# Neural-network predictions (not simulated directly)

When LiGe in P2/m, No. 10 is calculated with ML-r²SCAN, the G is 29.6 GPa.
We ran ML-r²SCAN on vuagnatite (CaAlSiO4(OH)) (temperature: 300 K) and found that its isotope-pure lattice thermal conductivity (LTC) is 8.7 W m-1 K-1.
We ran ML-r²SCAN on the (130) facet of Y3PuO in Cmcm, No. 63 and found that its E_vac − EF is 3.09 eV.
We ran an ML model of the study of adsorption in HSE06+D4 (starting from r2SCAN's structures) on the (11-1) surface of Ce2Mn3CoSi6B6 in P1 and found that its carbon adsorption energy E_ads at the HSE06-D4 level is 2.24 eV.
When amorphous SiO2/HfO2 with an oxide layer of 50% Mg and 50% Nd is calculated with ML-r²SCAN (remark: a learned potential made the glass; this method failed a lab check; the HfO2 is largely crystalline), the Vt shift is -0.476 V.
We ran ML-r2SCAN+rVV10 on Sr3Ge3Te3S2O5 in P21 (remark: without LO-TO splitting) and found that its highest optical phonon frequency at Γ is 775 cm-1.
We ran ML-r2SCAN+rVV10 on P4/mbm KAlF4(001) on R-3c Al2O3(0001) (remark: this method failed a lab check) and found that its ideal work of separation (W_sep) is 1.04 J/m^2.
We ran an ML model of the study of a defect (r2SCAN+rVV10, against HSE06's band edges) on an interstitial H atom in GeSi8C9 in P63cm, No. 185 (remark: further charges may be stable) and found that its defect formation enthalpy at mid-gap EF under the growth conditions most favourable to the defect is 2.89 eV.